# Neural-network predictions for materials that may not exist (not calculations)

Calculations on Mg2Ni2Al3 (space group C2/m) with ML-r2SCAN yield a plasma energy ħω_p of 5.34 eV. Calculations on a Nd2O2Te(101) (I4/mmm)/BeO2H2(001) (P212121) stack with ML-r2SCAN+rVV10 with HSE06 band edges (remark: 4f levels left out) yield a valence band offset ΔE_v (positive if lower in the substrate) of 4.47 eV. Calculations on Ta5Ge3(110) (I4/mcm) on a GeSe(100) (Pnma) substrate with ML-r2SCAN+rVV10 (remark: this method failed a lab check) yield a work of separation of 2.36 J/m². Calculations on Fm-3m KCl(100) on P-4m2 Ga2AsP(112) [zincblende (110)] with ML-r2SCAN+rVV10 with HSE06 band edges yield a valence band offset ΔE_v (positive if lower in the substrate) of -2.84 eV.